| Compound | Space group | Case | Functional | Remark | Result |
|---|---|---|---|---|---|
| HfZrMoPt | F-43m | - | ML-r²SCAN | - | predicted band-gap energy 0.0 eV |
| WMo2Os | Cmcm | - | ML-r²SCAN | - | shear modulus G 143 GPa |
| face-centered cubic Li | - | dilute Y impurity | ML-r²SCAN | - | solution enthalpy referenced to the pure solute element 0.8 eV |
| Cd(0001) coating on spinel-type ZnGa2O4(001) | - | - | ML-r²SCAN+rVV10 | this method failed a lab check | interface separation energy 0.8 J/m2 |
| HoRh2Ge2 | I4/mmm | - | ML-r²SCAN | - | shear modulus G 71 GPa |
| Gd3Ti3NbV2O18 | P3 | - | ML-r²SCAN | - | electron band mass 9 m_e |
| amorphous magnesium zinc germanium oxide (Mg0.63Zn0.31Ge0.06O1.06) | - | - | ML-r²SCAN | a learned potential made the glass | static k value 11 |
| In(101) on TaC(110) (rock salt structure) | - | - | ML-r²SCAN+rVV10 | this method failed a lab check | interface separation energy 2.6 J/m2 |
| amorphous Sb52Ge42Co6 oxide | - | - | ML-r²SCAN | a learned potential made the glass | static k value 11 |
| Pd(100) contact to ML WSSe (S side down) | - | - | ML-r²SCAN+rVV10 | - | unrelaxed W_sep 1.5 J/m2 |
| a-InZrON (23.5 at.% In, 19.3 at.% Zr, 24 at.% O and 33.2 at.% N) | - | - | ML-r²SCAN | a learned potential made the glass | static k value 25 |
| NaTi2Ge2NOF18 | P-1 | - | ML-r²SCAN | - | electron band mass 44 m_e |